# Surrogate-model predictions for possibly hypothetical materials (not calculations)

With ML-r2SCAN, we obtain for Ta6ZrO (Pm-3, #200) an imaginary part of the dielectric constant due to interband transitions at 0.5 eV of 93. Calculations on Sr3Mg3NiAg6Ge7 (P63/mmc) with ML-r2SCAN yield an imaginary part of the dielectric constant due to interband transitions at 0.5 eV of 74. Calculations on Ag8In2Al (C2/m, #12) with ML-r2SCAN yield an imaginary part of the dielectric constant due to interband transitions at 0.5 eV of 82. With ML-r2SCAN, we obtain for CeCoZn (C2/m, #12) an imaginary part of the dielectric constant due to interband transitions at 0.5 eV of 63. With ML-r2SCAN, we obtain for Ga3Al4 (Immm) an imaginary part of the dielectric constant due to interband transitions at 0.5 eV of 152. Calculations on TaB2 (tantalum diboride) (R-3m, #166) with ML-r2SCAN yield an imaginary part of the dielectric constant due to interband transitions at 0.5 eV of 45.3. With ML-r2SCAN, we obtain for Y2PtAu3 (Fmmm, #69) an imaginary part of the dielectric constant due to interband transitions at 0.5 eV of 61. With ML-r2SCAN, we obtain for Ti3SnCN (P-3m1, #164) an imaginary part of the dielectric constant due to interband transitions at 0.5 eV of 65. Calculations on W15CoB16 (C2, #5) with ML-r2SCAN yield an imaginary part of the dielectric constant due to interband transitions at 0.5 eV of 112. Calculations on Nb5B6 (Cmmm, #65) with ML-r2SCAN yield an imaginary part of the dielectric constant due to interband transitions at 0.5 eV of 55. Calculations on Ti4Cu3Ru (R-3m, #166) with ML-r2SCAN yield an imaginary part of the dielectric constant due to interband transitions at 0.5 eV of 78. Calculations on Sc2Cu2Al (Fdd2, #43) with ML-r2SCAN yield an imaginary part of the dielectric constant due to interband transitions at 0.5 eV of 86. With ML-r2SCAN, we obtain for ScCo4Au (P42/m) an imaginary part of the dielectric constant due to interband transitions at 0.5 eV of 78. With ML-r2SCAN, we obtain for La2Ir3Pd2B4 (Fmmm, #69) an imaginary part of the dielectric constant due to interband transitions at 0.5 eV of 38.2. Calculations on Li2Zn3Mn2 (C2/m) with ML-r2SCAN yield an imaginary part of the dielectric constant due to interband transitions at 0.5 eV of 65. Calculations on YGaAs2 (P4/mmm, #123) with ML-r2SCAN yield an imaginary part of the dielectric constant due to interband transitions at 0.5 eV of 48. Calculations on ZrScRu (P4/nmm) with ML-r2SCAN yield an imaginary part of the dielectric constant due to interband transitions at 0.5 eV of 41.0. With ML-r2SCAN, we obtain for Y3Ir2Pd (Cmmm, #65) an imaginary part of the dielectric constant due to interband transitions at 0.5 eV of 75. With ML-r2SCAN, we obtain for Ba3Ag4Al4 (Pm, #6) an imaginary part of the dielectric constant due to interband transitions at 0.5 eV of 61. Calculations on VWMo2 (P4/nmm, #129) with ML-r2SCAN yield an imaginary part of the dielectric constant due to interband transitions at 0.5 eV of 42.4. Calculations on YCo2Cu3 (P6/mmm, #191) with ML-r2SCAN yield an imaginary part of the dielectric constant due to interband transitions at 0.5 eV of 78. Calculations on Mn2AsTe (R-3m, #166) with ML-r2SCAN yield an imaginary part of the dielectric constant due to interband transitions at 0.5 eV of 25.8. With ML-r2SCAN, we obtain for ZnY3 (Cmcm, #63) an imaginary part of the dielectric constant due to interband transitions at 0.5 eV of 48. Calculations on Ni2PdAuGe2 (P4mm) with ML-r2SCAN yield an imaginary part of the dielectric constant due to interband transitions at 0.5 eV of 34.2.